A fitted model's guesses for known or invented materials:

With ML-DD-RSH-CAM, we obtain for substitutional Cl on the O site (ClO) in Ca3O5Si in P4/nmm (remark: further charges may be stable) a transition level above valence band (+1/0) of 6.85 eV.
With ML-r2SCAN with HSE06 band edges, we obtain for interstitial In (In_i) in Ge2In2O7 in Fd-3m (remark: further charges may be stable) a transition level above valence band (+1/0) of 3.18 eV.
Calculations on interstitial Ba (Ba_i) in BaCl6Zr in Cmme with ML-r2SCAN with HSE06 band edges (remark: further charges may be stable) yield a transition level above valence band (+1/0) of 4.02 eV.
With ML-r2SCAN with HSE06 band edges, we obtain for O vacancy in Mg3MnO4 in Pm-3m (remark: further charges may be stable) a transition level above valence band (+1/0) of 2.01 eV.